Machine-learning estimates, not calculations

cuprite Cu2O, Si in interstitial configuration with charge +4; ML-estimated r2SCAN; hopping barrier for long-range diffusion: 1.12 eV